Approximate values from a learned model for real and hypothetical materials.

When S0.53Nb0.28Ge0.19 glass is calculated with ML-r²SCAN with HSE06's shift (remark: a learned potential made the glass; this method failed a lab check), the predicted optical band gap Eg from the Tauc plot is 1.8 eV. When Nb_W in orthorhombic Eu2WO6 in P2_12_12_1, orthorhombic is calculated with ML-r²SCAN with HSE06 band edges (remark: further charges may be stable), the (0/−) CTL above the VBM is 1.2 eV. We ran ML-r²SCAN+U on Sr2GdMoO6 in P21/c and found that its ΔHf is -3.0 eV/atom. We ran ML-r²SCAN+rVV10 on rhombohedral AgAuRu2Se5 in R3m, rhombohedral and found that its predicted energy gap is 0.0 eV. When In0.52Hf0.32W0.11Ga0.05Ox glass is calculated with ML-r2SCAN (remark: a learned potential made the glass), the static k value is 17. When a (001) slab of orthorhombic LaCoNi in Imma, orthorhombic is calculated with ML-RPBE, the CO adsorption energy (RPBE) is -2.4 eV. When Ba3Ni on amorphous HfO2 is calculated with ML-r2SCAN (remark: a learned potential made the glass; this method failed a lab check), the effective gate work function φm,eff is 3.2 eV. When a (11-20) slab of trigonal BeGeN2 in P3m1, trigonal is calculated with ML-r2SCAN, the ionization energy is 5.7 eV. When single-layer ZrS2 on a Mo (110) electrode is calculated with ML-r²SCAN+rVV10, the unrelaxed work of separation W_sep is 2.5 J m⁻². We ran ML-r²SCAN+rVV10 with HSE06 band edges on Pd(001) on SnO2(101) (rutile structure) and found that its ΦBn is 0.3 eV. When boron diffusing interstitially in monoclinic Ca2Ga3Si2B9P16 in C2/m, monoclinic (ion charge: 3, path: the easiest) is calculated with ML-r²SCAN on a learned potential's paths, the activation energy for migration is 1.0 eV. When amorphous Si0.6Al0.4O0.72N0.72 on monolayer WSe2 is calculated with ML-r²SCAN with hybrid band edges (remark: a learned potential made the glass; this method failed a lab check), the conduction band discontinuity (Si0.6Al0.4O0.72N0.72 minus WSe2) is 1.5 eV. We ran an ML model of the study of adsorption in HSE06+D4 (starting from r²SCAN's structures) on a (001) slab of orthorhombic W6CuReSi16 in Pmma, orthorhombic and found that its S adsorption energy (HSE06+D4) is -1.8 eV. We ran ML-r2SCAN on Ta3PtC in Pm-3m and found that its Drude plasma energy ħΩ_p is 4.4 eV. We ran ML-r2SCAN on orthorhombic Na2Cr3SnS8 in Pmna, orthorhombic and found that its effective mass of electrons is 1.0 mₑ. We ran ML-r2SCAN on trigonal Zn3Ni3Sn2Ge in P3, trigonal and found that its bulk modulus B is 115 GPa. When the (110) surface of LiCdP in P4/nmm is calculated with ML-r2SCAN, the ionization energy is 4.2 eV. When a (112) slab of orthorhombic La2GaSb in Cmcm, orthorhombic is calculated with ML-r²SCAN+rVV10, the surface formation energy is 0.9 J m⁻². When monoclinic SnNb2S6 in C2/m, monoclinic is calculated with ML-HSE06, the predicted energy gap is 0.0 eV. We ran ML-r²SCAN+rVV10 with HSE06 band edges on monolayer WSSe (S side down) on Sn(100) (remark: this method failed a lab check) and found that its ΦBn is 0.5 eV. We ran ML-r2SCAN on triclinic Rb5NaIn2NHS5 in P1, triclinic and found that its G is 9 GPa. We ran ML-r2SCAN on orthorhombic Sr3Bi2Ge2 in Immm, orthorhombic and found that its Drude plasma energy ħΩ_p is 3.0 eV. When tetragonal TiTcWO6 in P-42_1m, tetragonal is calculated with ML-r2SCAN, the bulk modulus B is 250 GPa. When a Ca0.5Pb0.5HfO3/Ba0.5Sr0.5Hf0.25Sn0.75O3 heterostructure, coherently strained to (001)-oriented BaHf0.25Ti0.75O3 is calculated with an ML model of a dielectric-dependent hybrid+SOC (remark: this method failed a lab check), the conduction-band offset (Ba0.5Sr0.5Hf0.25Sn0.75O3 minus Ca0.5Pb0.5HfO3) is -1.0 eV.